Predictions of a model fitted to DFT for possibly hypothetical materials

We ran ML-HSE06 with spin–orbit coupling on Si0.28125Ge0.71875/Si0.6875Ge0.3125 on Si0.1875Ge0.8125(001) and found that its predicted Eg(first layer) is 0.89 eV.
We ran ML-r2SCAN on Ti2NbHf intermetallic (F-43m, cubic) and found that its interband contribution to ε2 at 1 eV is 35.1.
When Cs4ThAgBr8Cl5 (P-3, trigonal) is calculated with ML-r²SCAN+rVV10, the energy separation between the two lowest conduction bands is 2.79 eV.
When the copper beryllium oxide CuBeO2 (Pna21, orthorhombic) is calculated with ML-r2SCAN, the electron Fröhlich coupling constant is 3.30.
When Ca2Co4Si3Mo4P6 (P-3m1) is calculated with ML-PBEsol, the maximum local magnetic moment is 0.220 μ_B.
When V2PdAu2 intermetallic (C2/m, monoclinic) is calculated with ML-r2SCAN, the negative of the ratio of the real to the imaginary part of the permittivity at 633 nm is 0.05.
When R-3m Y2C(10-14) on I4/mmm Ca4Bi2O(001) is calculated with ML-r²SCAN+rVV10 with HSE06 band edges (remark: this method failed a lab check), the hole injection barrier is 0.70 eV.
When the sodium copper gold sulfide Na2CuAuS4 (I-4, tetragonal) is calculated with ML-r2SCAN, the electron density-of-states effective mass is 3.8 m_0.